These calculated values have been blurred a little, so none is exact.

For the binding energy of the complex (isolated defects minus complex) for neutral pair from neutral constituents for the Hf-vacancy pair (Hf_In–Vac_In) in bixbyite In2O3, the approximate hybrid DFT (HSE06) value is about 1.44 eV.
Here the binding energy of the complex (isolated defects minus complex) for neutral pair from neutral constituents for the Be-H pair (Be_Ga–H_i) in zinc-blende GaAs (F-43m, cubic) is given by approximate hybrid DFT (HSE06) as about 2.0 eV.
The predicted binding energy of the complex (isolated defects minus complex) for neutral pair from neutral constituents for the S-Zn pair (S_O–Zn_Ga) in monoclinic Ga2O3, using approximate hybrid DFT (HSE06), is about 1.2 eV.
With exchange and correlation described by approximate hybrid DFT (HSE06), the binding energy of the complex (isolated defects minus complex) for neutral pair from neutral constituents for Mg on Al's site next to Zr on Al's site in α-Al2O3 (R-3c) is 6.39 eV.
Here the binding energy of the complex (isolated defects minus complex) for neutral pair from neutral constituents for the Li-Mg pair (Li_Zn–Mg_Zn) in InGaZnO4 (P2/m, monoclinic, an ordered alloy) is given by approximate hybrid DFT (HSE06) as about 0.1 eV.
Applied to C on O's site next to N on O's site in monoclinic ZrO2 (P21/c) (remark: a level of C_O–N_O may be missing), approximate hybrid DFT (HSE06) gives the binding energy of the complex (isolated defects minus complex) for neutral pair from neutral constituents as about 2.93 eV.
The binding energy of the complex (isolated defects minus complex) for neutral pair from neutral constituents that approximate hybrid DFT (HSE06) assigns to the P-Li pair (P_N–Li_i) in α-GaN is about -0.11 eV.
Question: For the Ta-O pair (Ta_Zr–O_i) in monoclinic ZrO2 (P21/c, monoclinic), what is the binding energy of the complex (isolated defects minus complex) for neutral pair from neutral constituents in approximate hybrid DFT (HSE06)? Answer: 2.0 eV.
